Machine-learning estimates, not calculations

Pm-3m YB6(111) on top of I4_1md NbP(101) by ML-r2SCAN+rVV10 => work of separation 2.05 J/m²
P42/mnm TaO2(110) on Fm-3m Ca(100) by ML-r2SCAN+rVV10 => work of separation 2.06 J/m²
P4/mmm PdHg(101) on top of P4_132 Ta3Al2C(100) by ML-r2SCAN+rVV10 => work of separation 2.96 J/m²
P6_3/mmc AuSn(0001) on top of Fm-3m Ag(111) by ML-r2SCAN+rVV10 => work of separation 1.95 J/m²
Fm-3m NdSe(100) on top of C2/m BaBiO3(10-1) by ML-r2SCAN+rVV10 (remark: this method failed a lab check: work of separation) => work of separation 2.78 J/m²
Pmn2_1 Ag3AsS4(010) on top of Pc Ag2ZnSiS4(010) by ML-r2SCAN+rVV10 => work of separation 0.67 J/m²
Pmmn Cu3Al(100) on top of P6_3/mmc Tb(10-11) by ML-r2SCAN+rVV10 => work of separation 2.58 J/m²
P4132 Ta3Al2C(110) on P4/mmm TiAl(101) by ML-r2SCAN+rVV10 => work of separation 3.76 J/m²
Ba(110) coating on Sr-ended cubic perovskite-type SrVO3(001) by ML-r2SCAN+rVV10 (remark: this method has passed no lab check, and failed one on pairs that react) => work of separation 0.79 J/m²
Fm-3m CaF2(111) on top of Cmcm CaSO4(100) by ML-r2SCAN+rVV10 => work of separation 0.45 J/m²
Pm-3m YZn(100) on top of P2_1/c Ba3As14(011) by ML-r2SCAN+rVV10 (remark: this method failed a lab check: work of separation) => work of separation 1.63 J/m²
P-62m Pd2Si(11-21) on top of P-6m2 LiPd(0001) by ML-r2SCAN+rVV10 => work of separation 2.89 J/m²
P6_3/mmc Be(0001) on top of Ia-3 Pr2O3(110) by ML-r2SCAN+rVV10 (remark: this method failed a lab check: work of separation) => work of separation 1.34 J/m²
P4/mbm Mo3B2(110) on P-6m2 MoP(10-11) by ML-r2SCAN+rVV10 => work of separation 5.31 J/m²
Cmcm ZrTe5(010) on top of P-3m1 Pr2O2Se(0001) by ML-r2SCAN+rVV10 (remark: this method failed a lab check: work of separation) => work of separation 0.43 J/m²
Ga(010) on HfSi(210) (FeB structure) by ML-r2SCAN+rVV10 (remark: this method has passed no lab check, and failed one on pairs that react) => work of separation 2.07 J/m²
P63/mmc Ti(0001) on P6/mmm YbSi2(10-11) by ML-r2SCAN+rVV10 => work of separation 3.32 J/m²
Fm-3m Ir2P(111) on top of Fm-3m Cu(100) by ML-r2SCAN+rVV10 => work of separation 3.16 J/m²
Pnma SrSnO3(001) on Fm-3m Li2S(110) by ML-r2SCAN+rVV10 => work of separation 1.38 J/m²
Ti(0001) coating on YB-ended aluminium diboride-type YB2(11−21) by ML-r2SCAN+rVV10 (remark: this method has passed no lab check, and failed one on pairs that react) => work of separation 4 J/m²
P6/mmm YCu5(10-10) on top of Pnma BaCu2Se2(001) by ML-r2SCAN+rVV10 (remark: this method failed a lab check: work of separation) => work of separation 2.74 J/m²
Pm-3m ThRh3(100) on Pnma SrHfO3(101) by ML-r2SCAN+rVV10 (remark: this method failed a lab check: work of separation) => work of separation 2.42 J/m²
Fm-3m LaMg3(111) on top of Pnma Fe3C(010) by ML-r2SCAN+rVV10 => work of separation 2.44 J/m²
R-3 ZnSnF6(01-12) on top of P6_3mc GaN(11-20) by ML-r2SCAN+rVV10 => work of separation 1.5 J/m²
I4/m Ti4O5(001) on top of I4_1md TaP(001) by ML-r2SCAN+rVV10 => work of separation 3.01 J/m²
P6_3/mmc Hf(0001) on top of Fd-3m Si(111) by ML-r2SCAN+rVV10 (remark: this method failed a lab check: work of separation) => work of separation 3.55 J/m²
P4/mmm NbIr(100) on I41/amd YSi2(001) by ML-r2SCAN+rVV10 => work of separation 4.67 J/m²
I4/mmm TiAl3(001) on Pm-3m Ba3SnO(110) by ML-r2SCAN+rVV10 => work of separation 1.12 J/m²
Fd-3m PrMg2(111) on top of P6_3/mmc Mg(10-11) by ML-r2SCAN+rVV10 => work of separation 1.58 J/m²
K(110) coating on Ga2O3(0001) (corundum type) by ML-r2SCAN+rVV10 (remark: this method failed a lab check: a work of adhesion's change between two substrates) => work of separation 1.38 J/m²
P42/mnm TaO2(110) on Pnma Ni2Ge(100) by ML-r2SCAN+rVV10 => work of separation 1.53 J/m²
Pm-3m RbCaF3(110) on top of Fmmm Cs2P3(111) by ML-r2SCAN+rVV10 => work of separation 0.43 J/m²